Estimates, from a fitted model

ML-estimated band gap [eV]
AgGdCuSe3: 1.25
Cu₂Hg₀.₆Zn₀.₄SnS₄: 1.05
Sr₃OsO₆: 0.61
Li₂In₂SiSe₅.₄Sb₀.₆: 2.22
TmGa₂ReO₆ [P2₁/c]: 1.58
Lu₀.₃Ho₀.₇VO₄: 3.68
MnCN₂: 3.50
AgHgBrO: 2.22
Cd₀.₀₅Hg₀.₉₅MnGa₄S₈: 2.78
KSmSiSe₄: 2.60
Mn4Sb2Br3: 1.84
Fe₃Se₄PF₃: 1.97
Ba₃GaPS₇: 3.18
SrGa₂S₄: 3.98
GaN₀.₉Sb₀.₁ [P6₃mc]: 1.81
Cl₁₀H₂NOSb: 2.80
Li₃Ta₂AsO₉: 4.51
NaScZn₂In₄Se₁₀: 1.92
La₈Ce₂O₁₅: 2.96
Ba1.9Sr0.1Zn0.2B2S5.2: 3.45
Ta₂K₃CeSe₁₁: 1.45
BaSm₂Bi₁.₉₉Ir₀.₀₁O₇: 2.62
Cs₂H₄Pd [P4₂/mnm]: 3.66
Li0.3Sc0.7Ta0.3S2: 1.45
CuO0.78F0.22: 1.86
Ba₁.₈Sr₀.₂MgMoO₆: 2.68
Rb₄GeP₄S₁₀.₈O₁.₂: 2.92
Y₁.₉₈La₀.₀₂Na₀.₃O₂.₉₂ [C2/m]: 6.00
BaCa0.8Mg1.2BN3: 2.98
ZnCo₂Ge₂S₆O: 2.15
Ge₀.₉₆Si₀.₀₄Bi₆Te₁₀: 0.19
CdO₀.₀₂S₀.₉₈: 2.38